formula  space group  system  method  remark  result
Hf5O12Rb4 (21-30) surface  #148  -  ML-r2SCAN+rVV10  -  E_vac − E_VBM 4.54 eV
amorphous Sb73Al27 oxide  -  -  ML-HSE06  a learned potential made the glass  predicted energy gap including band tails 3.65 eV
TbNi2Al  P63/mmc  (10-10) surface  ML-r2SCAN  -  E_ads(O) from r2SCAN -2.60 eV
SrAl4O7  P-1  -  ML-r2SCANh  without LO-TO splitting  highest phonon wavenumber at q = 0 (without LO–TO splitting) 982 1/cm
AsBaFFe  #129  -  ML-r2SCAN+rVV10  -  predicted band-gap energy 0.28 eV
ScNiSi/N-terminated diamond (100) Schottky junction  -  -  ML-r2SCAN  -  interface energy per unit area 2.04 J/m²
Hf3Zn2Al  P4/mmm  (104) surface  ML-r2SCAN  -  surface energy σ 1.79 J/m²
TiN(001) on RuO2(101) (rutile structure)  -  -  ML-r2SCAN+rVV10  this method failed a lab check  ideal work of separation (W_sep) 2.64 J/m²
crystalline Nb3ZrC4 on amorphous Al2O3 with 4.5 O/nm² between them  -  -  ML-r2SCAN  a learned potential made the glass  work of separation W_sep without relaxation 2.45 J/m²
Bi24NbSb7Se48  #1  -  ML-r2SCAN+rVV10  -  average lattice thermal conductivity κL at 300 K without isotope scattering (Boltzmann transport equation, r2SCAN) 0.53 W/m-K
ordered In0.5Ga0.5P  #115  Al_Ga  ML-r2SCAN with HSE06 band edges  further charges may be stable  transition level ε(+/0) measured from the VBM 0.01 eV
RbGeVIn6  P312  -  ML-r2SCAN+U+rVV10  -  predicted band-gap energy 0.00 eV